Surrogate-model predictions

At the surrogate hybrid DFT (HSE06) level, Si on O's site next to interstitial Cl in β-Ga2O3 in C2/m shows an Eb (positive if bound) for neutral pair from neutral constituents of 1.01 eV.
According to estimated hybrid DFT (HSE06), B-site Fe complexed with B-site Si (Fe_B–Si_B) in h-BN in P6_3/mmc, hexagonal has an Eb (positive if bound) for neutral pair from neutral constituents of 1.67 eV.
At the estimated hybrid DFT (HSE06) level, Ge-site Al complexed with a Ni interstitial (Al_Ge–Ni_i) in rutile GeO2 shows an Eb (positive if bound) for Al_Ge′ + Ni_i^{•} ⇌ (Al_Ge-Ni_i)^{×} of 0.61 eV.
According to estimated hybrid DFT (HSE06), Hf-site In complexed with a Mn interstitial (In_Hf–Mn_i) in baddeleyite-type HfO2 has an Eb (positive if bound) for Fermi energy at the conduction band edge of 0 eV.
According to ML-estimated hybrid DFT (HSE06), C-site B complexed with a Mn interstitial (B_C–Mn_i) in 4H-SiC has an Eb (positive if bound) for neutral pair from neutral constituents of 2.67 eV.
At the ML-predicted hybrid DFT (HSE06) level, Se on O's site next to Ti on Zr's site in monoclinic ZrO2 in P21/c shows an Eb (positive if bound) for neutral pair from neutral constituents of 0.63 eV.
According to estimated hybrid DFT (HSE06), Mg on Al's site next to Sn on Al's site in alpha-Al2O3 in R-3c has an Eb (positive if bound) for Mg_Al′ + Sn_Al′ ⇌ (Mg_Al-Sn_Al)′′ of -0.31 eV.
According to estimated hybrid DFT (HSE06), a F interstitial complexed with a Fe interstitial (F_i–Fe_i) in GaN has an Eb (positive if bound) for Fermi energy at the conduction band edge of 0.47 eV.